Estimated by a model fitted to DFT

With estimated HSE06, we obtain for the first-neighbour pair formed by the As-on-O substitution and one Li atom in place of a host In atom in bixbyite In2O3 (Ia-3) a fixed-charge binding energy (q = +4) of 5.04 eV.

With ML-estimated HSE06, we obtain for the Hf_Al-C_i pair in wurtzite AlN (P63mc) an energy released by the reaction Hf_Al(+1) + C_i(-1) → Hf_Al–C_i(0) of 1.67 eV.

With ML-estimated HSE06, we obtain for the nearest-neighbour pair of the V_O defect and As substituting for Ga in β-Ga2O3 (C2/m) (remark: shallow levels aren't counted) a position of the +4/+2 level above the VBM of 1.67 eV.

With ML-HSE06, we obtain for the Ba_Hf-Y_Hf pair in HfO2 (Pca21) an equilibrium binding energy at mid-gap of -0.24 eV.

With estimated HSE06, we obtain for P on Ge's site next to interstitial C in diamond-cubic Ge a binding energy for E_F pinned at the conduction band's bottom of 1 eV.

Calculations on the Sb_C-Ni_i pair in 4H-SiC (P63mc) with ML-predicted HSE06 (remark: shallow levels aren't counted) yield a +1/0 level relative to the VBM of 2.47 eV.

Calculations on the C interstitial in charge state +2 in tetragonal ZrO2 with ML-r2SCAN yield a kinetic barrier to long-range diffusion of 1.27 eV.

Calculations on the H_i defect immediately neighbouring the Re_Ga substitutional defect in zinc-blende GaP with ML-predicted HSE06 yield a E_B (neutral) of 1.23 eV.

With ML-estimated HSE06, we obtain for C on O's site next to Hf on Sc's site in bixbyite Sc2O3 an energy lowering upon pairing, C_O(+1) + Hf_Sc(+1) → C_O–Hf_Sc(+2) of -0.01 eV.

Calculations on one Sn atom in place of a host Al atom with substitutional Si on the Al site as its nearest neighbour in α-Al2O3 (R-3c) with ML-predicted HSE06 (remark: shallow levels aren't counted) yield a -2/-4 charge-state transition energy above the VBM of 8.09 eV.

With ML-predicted HSE06, we obtain for N on the O sublattice in the first coordination shell of Li on the Mg sublattice in periclase (MgO) a binding energy (positive if they attract) (Li_Mg(0) + N_O(+3) → Li_Mg–N_O(+3)) of 2.63 eV.

Calculations on Fe on the Hf sublattice paired with Si on the Hf sublattice at nearest-neighbour distance in Hf0.5Zr0.5O2 in hafnia's polar orthorhombic form, with Hf and Zr in alternate (001) planes with ML-estimated HSE06 yield a E_B (neutral) of 0.41 eV.

With ML-predicted HSE06, we obtain for strontium replacing a silicon atom next to a sodium atom at an interstitial site in β-Si3N4 a binding energy (positive if they attract) (Sr_Si(+1) + Na_i(+1) → Sr_Si–Na_i(+2)) of 0.21 eV.

With estimated HSE06, we obtain for an interstitial Ge atom and a vacancy left by a missing Si atom on neighbouring sites in SiGe, ordered as zinc blende (the real alloy is random) a binding energy when E_F lies at the conduction band's bottom of 2.53 eV.

Calculations on the As_Te substitutional defect with substitutional Hf on the Cd site as its nearest neighbour in zinc-blende CdTe with ML-HSE06 yield a binding energy when E_F lies at mid-gap of 0.88 eV.

Calculations on B at a Si site next to a Li interstitial in silicon with ML-HSE06 yield a binding energy when E_F lies at the conduction band's bottom of 0.34 eV.

With surrogate HSE06, we obtain for the nearest-neighbour configuration of H at an interstitial site and Sr at a site normally held by Ti in rutile TiO2 (P42/mnm) (remark: shallow levels aren't counted) a thermodynamic -1/-2 level above the valence band of 3.28 eV.

Calculations on the Te-on-O substitution adjacent to the C_Si substitutional defect in α-quartz SiO2 with surrogate HSE06 yield a charge-neutral pair binding energy of 1.73 eV.

Calculations on the Cl_S-Cu_Mo pair in bulk 2H-MoS2 with estimated HSE06 yield an energy gain upon Cl_S(+1) + Cu_Mo(-2) → Cl_S–Cu_Mo(-1) of 1.69 eV.

Calculations on Zr on the Si site beside substitutional Ag on the Hf sublattice in HfSiO4 (I41/amd) with estimated HSE06 (remark: shallow levels aren't counted) yield a ε(0/-1) measured down from the conduction band edge of 6.43 eV.

Calculations on the Zr_B-V_B complex in zinc-blende BAs with surrogate HSE06 yield a binding energy of the neutral pair of 2.46 eV.

Calculations on a nearest-neighbor pair of Y substituting for Zn and a Li atom occupying a Zn site in zinc-blende ZnSe with ML-predicted HSE06 yield a binding energy (positive if they attract) (Fermi level at mid-gap) of 0.43 eV.

With ML-estimated HSE06, we obtain for interstitial Ni as a nearest neighbour of a single Na interstitial in C (Fd-3m) a binding energy (positive if they attract) (between neutral defects) of 2.54 eV.

With estimated HSE06, we obtain for one F atom in an interstitial position and the Ba-on-Zn substitution side by side in wurtzite ZnO a binding energy for Ba_Zn(0) + F_i(-1) → Ba_Zn–F_i(-1) of 0.64 eV.

Calculations on Ge on In's site next to a vacancy of Ga in crystalline InGaZnO4, with Ga and Zn ordered in rows with ML-estimated HSE06 (remark: shallow levels aren't counted) yield a +1/-1 charge-state transition energy above the VBM of 1.34 eV.

Calculations on Al occupying one Ce site adjacent to Mg substituting for Ce in ceria (CeO2) (Fm-3m) with surrogate HSE06 (remark: shallow levels aren't counted) yield a 0/-1 thermodynamic level (from VBM) of 1.09 eV.

With ML-estimated r2SCAN, we obtain for the -2 state of substitutional Si on the Zn sublattice diffusing with a Zn vacancy in ZnTe (zinc-blende) a migration barrier of 1.55 eV.

With estimated HSE06, we obtain for La on Ga's site next to interstitial Ni in alpha-GaN (remark: shallow levels aren't counted) a E(+1/0) − E_VBM of 1.89 eV.

Calculations on the Se_P-W_In complex in zinc-blende InP (F-43m) with ML-HSE06 yield a binding energy (positive if they attract) (Se_P(+1) + W_In(0) → Se_P–W_In(+1)) of 0.34 eV.

Calculations on a missing silicon atom neighboring vanadium at an interstitial site in sinoite (Si2N2O) with ML-estimated HSE06 yield a binding energy Eb (v_Si′ + vanadium_i• → (v_Si–vanadium_i)×, positive = bound) of 5.69 eV.

Calculations on Mn on Sr's site next to Na on Sr's site in tetragonal SrTiO3 (I4/mcm) with ML-HSE06 yield a binding energy of the pair in charge state -2 of -0.14 eV.

Calculations on a nearest-neighbor pair of a beryllium atom at an interstitial site and zinc at an aluminum site in zinc-blende AlAs with surrogate HSE06 yield an energy released by the reaction Zn_Al(-1) + Be_i(+2) → Zn_Al–Be_i(+1) of 1.13 eV.